Machine-learning estimates, not calculations

Calculations on Fm-3m InTe(100) on Cmcm Fe3Al2Si4(001) with ML-r²SCAN+rVV10 yield an interface separation energy of 1.56 J/m2.
Calculations on tetragonal CoGa₃(111) deposited on cubic BaF₂(111) with ML-r²SCAN+rVV10 (remark: this method failed a lab check: work of separation) yield an interface separation energy of 0.49 J/m2.
With ML-r²SCAN+rVV10, we obtain for cubic CoSi₂(111) deposited on monoclinic BiVO₄(110) (remark: this method failed a lab check: work of separation) an interface separation energy of 1.05 J/m2.
With ML-r²SCAN+rVV10, we obtain for Sr(111) deposited on MoC(101̄0) (remark: this method has passed no lab check, and failed one on pairs that react) a work of interfacial separation per unit area of 2.47 J/m2.